According to ML-r2SCAN, CaNi4P2 (#166) has an interband part of Im ε(ω) at a photon energy of 0.5 eV of 48.
At the ML-r2SCAN+rVV10 level, amorphous LaAlOxNy (La:Al = 92:8, O:N = 50:50) (remark: a learned potential made the glass) shows an average bond length of 2.454 angstrom.
At the ML-r2SCAN+rVV10 level, C4H10AuO2AsSe2 (#45) shows a predicted minimum vertical band gap in the presence of SOC of 1.76 eV.
At the ML-r2SCAN level, Ni3IrGa2 (#10) shows a single-crystal elastic constant C33 of 327 GPa.
According to ML-r2SCAN+rVV10, SnTeS (#4) has a first-moment Debye temperature of 277 K.
At the ML-r2SCAN+rVV10 shifted to the HSE06 gap level, Rb9Hg3Xe2I15Br4 (#140) shows a photon energy hν at the 10 per micron onset of direct absorption of 3.42 eV.
According to ML-r2SCAN, Yb2InSbO6 (#87) has a density of states at the Fermi level of 0.95 per eV per atom.
According to ML-r2SCAN+rVV10 shifted to the HSE06 gap, Y(NH3)Cl3 (P-1) has a predicted absorption onset relative to the band gap of 0.213 eV.
At the ML-r2SCAN level, Sr8CaLa3Ge12Pt16 (#1) shows a maximum plasma energy ħω_p of 3.14 eV.
At the ML-r2SCAN+rVV10 shifted to the HSE06 gap level, RbK3Tl4Br8 (#41) shows a predicted absorption onset relative to the band gap of 0.078 eV.
At the ML-r2SCAN level, ScNiRh3 (Cmmm) shows a resistivity–mean free path product along the worst axis of 14.3 ×10⁻¹⁶ Ω m².
At the ML-r2SCAN+rVV10 level, CrSb3Te8 (R-3m) shows a maximum plasma energy ħω_p of 2.77 eV.
At the ML-r2SCAN level, Ga2CS (#166) shows a modulus of hydrostatic compression of 51 GPa.
At the ML-r2SCAN level, Hf9W4In (P63/mmc) shows a modulus of hydrostatic compression of 145 GPa.
According to ML-r2SCAN, Re2SbO6 (#15) has an optical reflectivity R at 550 nm of 25.1 %.
At the ML-r2SCAN level, Cu4RhSi (Cmcm) shows an optical reflectivity R at 550 nm of 58.1 %.